At the ML-r2SCAN+rVV10 with HSE06 band edges level, H_i in RbI3 (rubidium triiodide) (#62) (remark: further charges may be stable) shows an ε(1-/0) − E_v of 1.29 eV.